Estimates for ideal, clean interfaces

orthorhombic PdGe (101) grown on MgCu2-type HfMo2 (111) / ML-estimated r2SCAN+rVV10 / separation work: 4.01 J/m²
Pm-3m HfRu(100) on I41md NbP(001) / ML-estimated r2SCAN+rVV10 / separation work: 5.88 J/m²
Cmcm BaPd(010) on Pnma YF3(010) / ML-estimated r2SCAN+rVV10 (remark: this method failed a lab check: work of separation) / separation work: 0.37 J/m²
orthorhombic SrGd2O4 (100) grown on cubic BAs (111)B / ML-estimated r2SCAN+rVV10 / separation work: 1.41 J/m²